ML-HSE06 hybrid DFT predicts that Pb(OLi)Cl (space group Pnma, No. 62) has an estimated band gap E<sub>g</sub> of 4.20 eV.

ML-r2SCAN, from the Fermi surface gives Ti<sub>3</sub>Nb<sub>7</sub>Al<sub>3</sub>B<sub>22</sub> (space group Cmmm, No. 65) an average unscreened plasma frequency of 3.93 eV.

ML-r2SCAN+rVV10 gives Sr<sub>2</sub>CoTe<sub>2</sub>Pd (space group P3, No. 143) a m<sub>e</sub>* of 2.62 m_e.

ML-HSE06 hybrid DFT gives the Mg self-interstitial in Fr<sub>4</sub>MgFeH<sub>8</sub> (space group Cc, No. 9) (remark: further charges may be stable) a (0/+) CTL above the VBM of 2.28 eV.

ML-r2SCAN+rVV10 with HSE06 band edges predicts that monoclinic SrSiO<sub>3</sub> (11-1) on a cubic AlP (110) substrate has an E<sub>v</sub>(film) - E<sub>v</sub>(substrate) of -3.16 eV.

ML-r2SCAN meta-GGA predicts that 77.3SiO<sub>2</sub>·15.3Al<sub>2</sub>O<sub>3</sub>·7.4Ta<sub>2</sub>O<sub>5</sub> glass (remark: a learned potential made the glass) has an estimated band gap including tail states of 3.94 eV.

ML-HSE06+SOC predicts that a Cd<sub>0.9375</sub>Hg<sub>0.0625</sub>S/AlP<sub>0.1875</sub>As<sub>0.8125</sub> heterostructure on a (110) In<sub>0.232</sub>Ga<sub>0.768</sub>As substrate (remark: this method failed a lab check) has an E<sub>v</sub>(first layer) - E<sub>v</sub>(second layer) of -0.91 eV.

ML-r2SCAN meta-GGA gives the Re<sub>3</sub>Sr/a-HfSiO<sub>4</sub> interface (remark: a learned potential made the glass) a W<sub>sep</sub> (unrelaxed) of 1.92 J m⁻².